Machine-learning estimates, not calculations

Cl replacing O neighboring an O self-interstitial in α-Al2O3 was studied in ML-estimated HSE (remark: shallow levels aren't counted), where its transition level above valence band (+1/-1) equals 3.68 eV. Within ML-predicted HSE, Cu replacing Hf neighboring P replacing Hf in ferroelectric orthorhombic HfO2 (remark: shallow levels aren't counted) is found to have a transition level above valence band (+2/+1) of 0.57 eV.